Machine-learning estimates, not calculations

4H-silicon carbide (P6<sub>3</sub>mc), interstitial Mn (Mn<sub>i</sub>) diffusion, q=0; ML-HSE06; migration barrier 2.2 eV
monoclinic zirconia (P2<sub>1</sub>/c), interstitial Cd (Cd<sub>i</sub>) diffusion, q=0; estimated r2SCAN; migration barrier 2.04 eV
rhombohedral yttrium oxyfluoride (R-3m), interstitial W (W<sub>i</sub>) diffusion, q=0; ML-estimated r2SCAN; migration barrier 1.69 eV
rutile titanium dioxide (P4<sub>2</sub>/mnm), interstitial Al (Al<sub>i</sub>) diffusion, q=+1; ML-HSE06; migration barrier 1.1 eV
SiO2 (P3221), As migration by the vacancy mechanism, α-quartz, on O's site, paired with a vacancy of O, charge +3; ML-estimated r2SCAN; migration barrier 3.43 eV
HfO2 (P21/c), Fe migration by the interstitial mechanism, monoclinic, charge +3; surrogate r2SCAN; migration barrier 3.29 eV
zinc-blende ZnTe (F-43m), interstitial Ta (Ta<sub>i</sub>) diffusion, q=+4; ML-estimated r2SCAN; migration barrier 1.61 eV
AlN (P63mc), Co migration by the interstitial mechanism, wurtzite, charge +3; ML-r2SCAN; migration barrier 2.83 eV
θ-alumina (C2/m), interstitial Mn (Mn<sub>i</sub>) diffusion, q=+1; ML-predicted r2SCAN; migration barrier 0.35 eV